A fitted model's guesses for real and hypothetical materials

Crystal	Space group	System	Theory	Remark	Result
Zr2Pd on an AlGaN2(10-10) substrate	-	-	ML-r2SCAN with HSE06 band edges	this method failed a lab check	electron barrier 1.48 eV
SrGa2As2O	P63mc	neutral O vacancy, O-rich	ML-r2SCAN+U	-	formation energy 4.70 eV
Zr0.68Ni0.26W0.06 glass	-	-	ML-r2SCAN	a learned potential made the glass	formation energy -0.09 eV/atom
TlNpS2	#194	-	ML-r2SCAN+rVV10	-	hole mass 1.66 m_e
Ba3AgBiO6	R-3c	(10-14) surface	ML-r2SCAN	-	surface energy 0.80 J/m²
aluminum silicon boron oxynitride glass (Al0.73Si0.23B0.04O0.741N0.582)	-	-	ML-r2SCAN+rVV10	a learned potential made the glass	density 3.02 g/cm³
scheelite LiEuF4	-	(100) facet	ML-r2SCAN	-	ionization potential 7.73 eV
In3GaS6	Cmc21	-	ML-HSE06	-	electronic permittivity 6.29
Er6Mg5InSn6Ge2	#143	-	ML-r2SCAN	-	resistivity at 300 K 54 μΩ cm
copper(II) sulfide on a SiGe(110) substrate	-	-	ML-r2SCAN with HSE06 band edges	this method failed a lab check	electron barrier 0.58 eV
Sc3CrO6	#148	(01-12) facet	ML-r2SCAN	-	surface energy 1.47 J/m²
C6H10O5	#4	-	ML-r2SCAN+rVV10 and HSE06	-	static dielectric constant 3.74
TiMo2NiP4	#164	-	ML-r2SCAN	-	shear modulus 113 GPa
Li2AuIn2O4Cl	#166	(0001) facet	ML-r2SCAN	-	ionization potential 6.51 eV
Ga2Fe7Ni13Pd	#5	-	ML-HSE06	-	predicted band gap 0.00 eV
β-In0.25Ga1.75O3/β-Al0.75Ga1.25O3 on β-Al0.5Ga1.5O3(010)	-	-	an ML model of a dielectric-dependent hybrid+SOC	this method failed a lab check	hole barrier from the first layer into the second -0.03 eV
Ga0.0625In0.9375As–In0.9375Al0.0625As0.8125Sb0.1875 heterointerface, pseudomorphic on InP(001)	-	-	ML-HSE06+SOC	this method failed a lab check	electron barrier from the first layer into the second 0.13 eV
Ni2Cu3Hg2	#63	(001) facet	ML-r2SCAN	-	surface energy 0.60 J/m²
Mg2PaN3	#71	-	ML-r2SCAN, quasi-harmonic to first order	-	mean linear thermal expansion at 300 K by r2SCAN 10.1 10⁻⁶/K
PdSeO3	P21/m	Cl on O's site	ML-HSE06	further charges may be stable	transition level above valence band (+1/0) 1.25 eV
Ca2La3Mg13Al	#38	-	ML-r2SCAN	-	plasma frequency 2.40 eV
YIrSc	#189	(30-32) facet	ML-r2SCAN	-	surface energy 1.29 J/m²
AgMg2SnBr8	P212121	-	ML-r2SCAN	-	formation energy -1.14 eV per atom
GaSnTaO6	P42nm	-	ML-HSE06	-	predicted band gap 4.07 eV